tantalum/cadmium selenide (0001) Schottky junction
functional: ML-r2SCAN
interface energy: 0.1 J/m²

orthorhombic CaAu<sub>6</sub>Cu<sub>6</sub> (Immm)
functional: ML-r2SCAN
plasma frequency: 5.6 eV

tetragonal Pd<sub>4</sub>Si (I4/m)
functional: ML-r2SCAN, quasi-harmonic to first order
mean linear thermal expansion at 300 K by r2SCAN: 13 10⁻⁶/K

film of tungsten(110) (Im-3m) on carbon(100) (Fd-3m)
functional: ML-r2SCAN+rVV10 with HSE06 band edges
remark: this method failed a lab check
electron barrier: 4.1 eV

Li3GaS3 (Pnma), Li vacancy
functional: ML-HSE06
remark: further charges may be stable
transition level above valence band (0/-1): 0.8 eV

fcc palladium, dilute P solute
functional: ML-r2SCAN
heat of solution from its element: -0.9 eV

cubic Cu<sub>4</sub>Ag (P2<sub>1</sub>3)
functional: ML-r2SCAN
predicted band gap: 0.0 eV

antimony(0001) deposited on magnesium oxide (001)
functional: ML-r2SCAN+rVV10 with HSE06 band edges
electron barrier: 4.5 eV

rhombohedral nickel stannate (R3c)
functional: ML-HSE06
electronic permittivity: 4.3

orthorhombic TmTaC<sub>2</sub> (Pnma)
functional: ML-r2SCAN
bulk modulus: 206 GPa

orthorhombic Ca<sub>3</sub>BiO<sub>4</sub>P<sub>3</sub> (Amm2)
functional: ML-r2SCAN
electronic permittivity: 7.2

triclinic Mg<sub>2</sub>RuBr<sub>6</sub> (P1)
functional: ML-r2SCAN+rVV10
hole mass: 7 m_e

In0.25Al0.625Ga0.125As0.25P0.75/Al0.3125Ga0.6875As on GaAs(001)
functional: ML-HSE06 with spin–orbit coupling
remark: this method failed a lab check
hole barrier from the first layer into the second: -0.5 eV

Re(0001) on V-ended SrVO3(001) (cubic perovskite structure)
functional: ML-r2SCAN+rVV10
remark: this method failed a lab check
work of separation: 2.5 J/m²

amorphous Zn68Si19Sn13 oxide
functional: ML-r2SCAN
remark: a learned potential made the glass
static dielectric constant: 11

niobium disilicide (10-11) (P6<sub>2</sub>22)/Nb<sub>2</sub>Se(100) (C2/m)
functional: ML-r2SCAN+rVV10
remark: this method failed a lab check
work of separation: 2.1 J/m²